Crystal  Symmetry  Method  Single-crystal elastic constant C11 [GPa]
Sc5Fe2Co3Sn5Rh5  F-43m, cubic  ML-DFT (r2SCAN)  213